compound; space group; method; bulk modulus [GPa]
C3H4KP3OS3; No. 2; ML-r2SCAN+rVV10; 15.7